NbY–a-HfO₂ interface / ML-r2SCAN meta-GGA (remark: a learned potential made the glass) / work of separation with slabs frozen at the interface geometry: 3.5 J/m2
Pd₃V–a-SiO₂ interface / ML-r2SCAN meta-GGA (remark: a learned potential made the glass) / work of separation with slabs frozen at the interface geometry: 0.5 J/m2
crystalline Rh3Hf on amorphous ZrO2 / ML-r2SCAN meta-GGA (remark: a learned potential made the glass) / work of separation with slabs frozen at the interface geometry: 3.1 J/m2
BeTi–a-SiO₂ interface / ML-r2SCAN meta-GGA (remark: a learned potential made the glass) / work of separation with slabs frozen at the interface geometry: 3.1 J/m2
AlZr–a-ZrO₂ interface / ML-r2SCAN meta-GGA (remark: a learned potential made the glass) / work of separation with slabs frozen at the interface geometry: 3.0 J/m2
crystalline W3MoN4 on amorphous Al2O3 with 7 O/nm² between them / ML-r2SCAN meta-GGA (remark: a learned potential made the glass) / work of separation with slabs frozen at the interface geometry: 3.1 J/m2
HfPt on amorphous SiO2 / ML-r2SCAN meta-GGA (remark: a learned potential made the glass) / work of separation with slabs frozen at the interface geometry: 2.2 J/m2
PtZn–a-Al₂O₃ interface / ML-r2SCAN meta-GGA (remark: a learned potential made the glass) / work of separation with slabs frozen at the interface geometry: 1.3 J/m2
Tl3Sn on amorphous Al2O3 / ML-r2SCAN meta-GGA (remark: a learned potential made the glass) / work of separation with slabs frozen at the interface geometry: 0.3 J/m2
crystalline Zr₃WC₄–a-Al₂O₃ interface, with 4.5 O/nm² at the interface / ML-r2SCAN meta-GGA (remark: a learned potential made the glass) / work of separation with slabs frozen at the interface geometry: 2.5 J/m2
crystalline V₃WN₄–a-Al₂O₃ interface, with 4.5 O/nm² at the interface / ML-r2SCAN meta-GGA (remark: a learned potential made the glass) / work of separation with slabs frozen at the interface geometry: 2.9 J/m2
crystalline Os–a-HfSiO₄ interface, with 4.5 O/nm² at the interface / ML-r2SCAN meta-GGA (remark: a learned potential made the glass) / work of separation with slabs frozen at the interface geometry: 0.8 J/m2
crystalline Ni₃W–a-Al₂O₃ interface / ML-r2SCAN meta-GGA (remark: a learned potential made the glass) / work of separation with slabs frozen at the interface geometry: 2.0 J/m2
Ta3Sb on amorphous Al2O3 / ML-r2SCAN meta-GGA (remark: a learned potential made the glass) / work of separation with slabs frozen at the interface geometry: 0.7 J/m2
V₃Nb–a-ZrO₂ interface / ML-r2SCAN meta-GGA (remark: a learned potential made the glass) / work of separation with slabs frozen at the interface geometry: 3.8 J/m2
largely disordered TlZn–a-Al₂O₃ interface / ML-r2SCAN meta-GGA (remark: a learned potential made the glass) / work of separation with slabs frozen at the interface geometry: 0.5 J/m2
Ta₃Re–a-ZrO₂ interface / ML-r2SCAN meta-GGA (remark: a learned potential made the glass) / work of separation with slabs frozen at the interface geometry: 3.7 J/m2
Ga₃Ru–a-HfO₂ interface / ML-r2SCAN meta-GGA (remark: a learned potential made the glass) / work of separation with slabs frozen at the interface geometry: 0.9 J/m2
crystalline Sb–a-Al₂O₃ interface / ML-r2SCAN meta-GGA (remark: a learned potential made the glass) / work of separation with slabs frozen at the interface geometry: 0.2 J/m2
crystalline AlW–a-Al₂O₃ interface / ML-r2SCAN meta-GGA (remark: a learned potential made the glass) / work of separation with slabs frozen at the interface geometry: 2.3 J/m2
YPt–a-HfO₂ interface / ML-r2SCAN meta-GGA (remark: a learned potential made the glass) / work of separation with slabs frozen at the interface geometry: 2.9 J/m2
ZrV on amorphous ZrO2 / ML-r2SCAN meta-GGA (remark: a learned potential made the glass) / work of separation with slabs frozen at the interface geometry: 4.2 J/m2
Co₃Ti–a-ZrO₂ interface / ML-r2SCAN meta-GGA (remark: a learned potential made the glass) / work of separation with slabs frozen at the interface geometry: 3.0 J/m2
crystalline Tc–a-ZrO₂ interface / ML-r2SCAN meta-GGA (remark: a learned potential made the glass) / work of separation with slabs frozen at the interface geometry: 2.4 J/m2
crystalline Ta₃ZrN₄–a-ZrO₂ interface, with 7 O/nm² at the interface / ML-r2SCAN meta-GGA (remark: a learned potential made the glass) / work of separation with slabs frozen at the interface geometry: 4.6 J/m2
largely disordered La₃Ir–a-Al₂O₃ interface / ML-r2SCAN meta-GGA (remark: a learned potential made the glass) / work of separation with slabs frozen at the interface geometry: 3.5 J/m2
Zr₃Nb–a-SiO₂ interface / ML-r2SCAN meta-GGA (remark: a learned potential made the glass) / work of separation with slabs frozen at the interface geometry: 3.1 J/m2
crystalline NbTiN₂–a-Al₂O₃ interface, with 7 O/nm² at the interface / ML-r2SCAN meta-GGA (remark: a learned potential made the glass) / work of separation with slabs frozen at the interface geometry: 3.9 J/m2
largely disordered NiZr–a-SiO₂ interface / ML-r2SCAN meta-GGA (remark: a learned potential made the glass) / work of separation with slabs frozen at the interface geometry: 3.0 J/m2
crystalline AlSc–a-ZrO₂ interface, with 2 O/nm² at the interface / ML-r2SCAN meta-GGA (remark: a learned potential made the glass) / work of separation with slabs frozen at the interface geometry: 4.1 J/m2
AlTa–a-HfO₂ interface, with 2 O/nm² at the interface / ML-r2SCAN meta-GGA (remark: a learned potential made the glass) / work of separation with slabs frozen at the interface geometry: 2.9 J/m2
Sr3Pd on amorphous Al2O3 / ML-r2SCAN meta-GGA (remark: a learned potential made the glass) / work of separation with slabs frozen at the interface geometry: 2.2 J/m2